Machine-learning estimates, not calculations

{"compound": "Pm-3m HoRh(100) on I41md NbAs(103)", "method": "ML-predicted r2SCAN+rVV10", "work of separation [J/m²]": 3.27}
{"compound": "P-6m2 LiPd(0001) on R-3m PtCoO2(0001)", "method": "ML-predicted r2SCAN+rVV10", "work of separation [J/m²]": 5.65}
{"compound": "R-3m LiPb(10-11) on P63/m Nb3Se4(10-10)", "method": "ML-predicted r2SCAN+rVV10", "work of separation [J/m²]": 1.33}
{"compound": "Pt2Si (112) (I4/mmm)/Zr2Si (211) (I4/mcm) stack", "method": "ML-predicted r2SCAN+rVV10", "work of separation [J/m²]": 3.64}
{"compound": "YRh2 (100) (Fd-3m)/Ba2PbO4 (001) (I4/mmm) stack", "method": "ML-predicted r2SCAN+rVV10", "remark": "this method failed a lab check: work of separation", "work of separation [J/m²]": 1.73}
{"compound": "ThRh3 (100) (Pm-3m)/Y5Ge3 (10-10) (P63/mcm) stack", "method": "ML-predicted r2SCAN+rVV10", "work of separation [J/m²]": 4.17}
{"compound": "Hf (0001)/IrO2 (110)", "method": "ML-predicted r2SCAN+rVV10", "remark": "this method has passed no lab check, and failed one on pairs that react", "work of separation [J/m²]": 5.67}
{"compound": "Nb4O5 (201) (P42/nmc)/TaGe2 (0001) (P6222) stack", "method": "ML-predicted r2SCAN+rVV10", "work of separation [J/m²]": 1.9}
{"compound": "Pd3S (110) (Cmcm)/Nb3Te4 (10-10) (P63/m) stack", "method": "ML-predicted r2SCAN+rVV10", "work of separation [J/m²]": 1.99}
{"compound": "NbAs2 (20-1) (C2/m)/HfZrO4 (101) (P-1) [baddeleyite (-101)] stack", "method": "ML-predicted r2SCAN+rVV10", "remark": "this method failed a lab check: work of separation", "work of separation [J/m²]": 1.28}
{"compound": "I41/amd Sn(110) on Pa-3 PdAs2(110)", "method": "ML-predicted r2SCAN+rVV10", "work of separation [J/m²]": 1.49}
{"compound": "TmTl (100) (Pm-3m)/MgAl2C2 (10-11) (P-3m1) stack", "method": "ML-predicted r2SCAN+rVV10", "remark": "this method failed a lab check: work of separation", "work of separation [J/m²]": 1.97}
{"compound": "TiAl3 (101) (I4/mmm)/Cu3AsS4 (010) (Pmn21) stack", "method": "ML-predicted r2SCAN+rVV10", "remark": "this method failed a lab check: work of separation", "work of separation [J/m²]": 2.71}
{"compound": "Os (0001) (P63/mmc)/TiAl3 (112) (I4/mmm) stack", "method": "ML-predicted r2SCAN+rVV10", "work of separation [J/m²]": 4.44}
{"compound": "Bi2Te2Se (0001) (R-3m)/CdS (0001)B (P63mc) stack", "method": "ML-predicted r2SCAN+rVV10", "work of separation [J/m²]": 0.39}
{"compound": "TaGe2 (0001) (P6222)/Mo3B2 (110) (P4/mbm) stack", "method": "ML-predicted r2SCAN+rVV10", "work of separation [J/m²]": 4.21}
{"compound": "TaNi3 (100) (Pmmn)/YVO4 (110) (I41/amd) stack", "method": "ML-predicted r2SCAN+rVV10", "remark": "this method failed a lab check: work of separation", "work of separation [J/m²]": 1.55}
{"compound": "Pm-3m AuZn(100) on Pm-3m LiTl(100)", "method": "ML-predicted r2SCAN+rVV10", "work of separation [J/m²]": 1.96}
{"compound": "Hf (10-10) (P63/mmc)/Si (111) (Fd-3m) stack", "method": "ML-predicted r2SCAN+rVV10", "remark": "this method failed a lab check: work of separation", "work of separation [J/m²]": 3.66}
{"compound": "P6/mmm SrPd5(0001) on P63/mmc Dy(0001)", "method": "ML-predicted r2SCAN+rVV10", "work of separation [J/m²]": 4.17}
{"compound": "Na (110)/WO2 (111)", "method": "ML-predicted r2SCAN+rVV10", "remark": "this method has passed no lab check, and failed one on pairs that react", "work of separation [J/m²]": 1.07}
{"compound": "Mo2N (101) (I41/amd)/TiC (100) (Fm-3m) stack", "method": "ML-predicted r2SCAN+rVV10", "work of separation [J/m²]": 3.99}
{"compound": "Fm-3m Mg2Si(110) on P63/mmc Sc2O2S(0001)", "method": "ML-predicted r2SCAN+rVV10", "work of separation [J/m²]": 0.86}
{"compound": "InBi (001) (P4/nmm)/YPd3 (111) (Pm-3m) stack", "method": "ML-predicted r2SCAN+rVV10", "work of separation [J/m²]": 1.88}